A fitted model's guesses for real and hypothetical materials:

We ran ML-DD-RSH-CAM on the point defect C$_{Te}$ in monoclinic CuCdAlTe$_{3}$ in Cm (remark: further charges may be stable) and found that its transition level below conduction band (0/-1) is 1.5 eV. When the point defect V$_{Sb}$ in triclinic MgSb$_{3}$Pt$_{2}$ in P$\bar{1}$ is calculated with ML-DD-RSH-CAM (remark: further charges may be stable), the transition level below conduction band (0/-1) is 0.3 eV. We ran ML-HSE06 on the point defect Zr$_{Y}$ in tetragonal YOF in P4/nmm (remark: further charges may be stable) and found that its transition level below conduction band (0/-1) is 0.8 eV. When O on As's site in LiBaAs in P-6m2 is calculated with ML-r²SCAN+rVV10 with HSE06 band edges (remark: further charges may be stable), the transition level below conduction band (0/-1) is 0.0 eV. When the point defect In$_{Hf}$ in monoclinic Hf$_{3}$AlIn$_{4}$RhO$_{15}$ in P2$_{1}$/c is calculated with ML-r²SCAN with HSE06 band edges (remark: further charges may be stable), the transition level below conduction band (0/-1) is 2.5 eV. We ran ML-HSE06 on the point defect Al$_{Si}$ in cubic ordered Ge$_{0.5}$Si$_{0.5}$ in F$\bar{4}$3m (remark: further charges may be stable) and found that its transition level below conduction band (0/-1) is 1.0 eV. When the point defect P$_{Te}$ in orthorhombic Sr$_{2}$YInTe$_{5}$ in Cmc2$_{1}$ is calculated with ML-r²SCAN+rVV10 with HSE06 band edges (remark: further charges may be stable), the transition level below conduction band (0/-1) is 1.1 eV. When the point defect Al$_{B}$ in orthorhombic CsTaB$_{2}$O$_{6}$ in Pmn2$_{1}$ is calculated with ML-HSE06 (remark: further charges may be stable), the transition level below conduction band (0/-1) is 0.4 eV. We ran ML-r²SCAN with HSE06 band edges on the point defect Ta$_{Hf}$ in monoclinic HfMo$_{2}$O$_{8}$ in C2/c (remark: further charges may be stable) and found that its transition level below conduction band (0/-1) is 0.3 eV. We ran ML-r²SCAN with HSE06 band edges on the point defect Pt$_{O}$ in trigonal AlZnO$_{3}$ in P$\bar{3}$1m (remark: further charges may be stable) and found that its transition level below conduction band (0/-1) is 0.8 eV. When the point defect Li$_{Ca}$ in trigonal CaZn$_{2}$Sb$_{2}$ in P$\bar{3}$m1 is calculated with ML-DD-RSH-CAM (remark: further charges may be stable), the transition level below conduction band (0/-1) is 0.5 eV. We ran ML-r²SCAN+rVV10 with HSE06 band edges on vanadium on the germanium site in orthorhombic CaHgGe$_{2}$N$_{4}$ in Pna2$_{1}$ (remark: further charges may be stable) and found that its transition level below conduction band (0/-1) is 0.0 eV.